Estimates, from a fitted model

For each compound: ML-estimated C44 [GPa]; ML-estimated bulk modulus [GPa]; ML-estimated melting point T_m [K]; ML-estimated room-temperature thermal conductivity [W m⁻¹ K⁻¹]
Ru0.4Co0.6, 140, 241, 1700, 45.0
Rb5Br2F15, 9, 18.0, 650, 0.70
Sr2C, 8, 32.3, 1400, 3.31
Ni0.14Pd0.86, 90, 190, 1600, 71
Ag2SeBr6, 8.0, 18.4, 580, 0.374
PrCd3, 30, 56, 1100, 24.6
BaCeN2, 37, 91, 1900, 3.80
OSi2, 41, 66, 1300, 20.6
PbMg0.16Nb0.84O3, 53, 95, 1400, 1.23
Sb0.09Bi0.91, 15, 34.4, 560, 7.3
Rb2ScAgCl6, 9, 26.4, 910, 0.61
CaGdCoO4, 78, 144, 2000, 3.36
SmNi2B2C, 65, 184, 1900, 25.6
F6O, 2.1, 5.3, 100, 1.47
CaMgCd2Ge2, 42, 57, 1100, 1.86
Nb4Co4Si7, 140, 206, 2000, 9.9
F2 (P6_3/mmc, no. 194), 1.3, 3.87, 76, 2.47
AgBiCl6K2, 7.8, 25.4, 710, 0.422
Pt0.39Rh0.61, 150, 274, 2100, 108
Gd7AlNi4Ge12, 51, 100, 1500, 8.7
Ta0.93W0.07, 80, 206, 3100, 41.2
Sc3CrB8, 180, 206, 2600, 22.6
La2Y3NbO10, 68, 133, 2400, 1.32
Rh5Si3, 100, 222, 1800, 11.0